Surrogate-model predictions

HfO2 [Pca21], complex formed by interstitial Ni and a substitutional In impurity at the Hf site by estimated HSE -> binding energy (energy cost of separating the pair) for (In_{Hf}–Ni_{i})′′′ formed from In_{Hf}′ + Ni_{i}′′ 0.2 eV
4H-SiC [P63mc], Mg on C's site next to W on C's site by estimated HSE -> binding energy (energy cost of separating the pair) for (Mg_{C}–W_{C})• formed from Mg_{C}′ + W_{C}•• 1.6 eV
α-GaN, complex formed by interstitial F and a substitutional Mo impurity at the Ga site by ML-predicted HSE -> binding energy (energy cost of separating the pair) for neutral defects 2.77 eV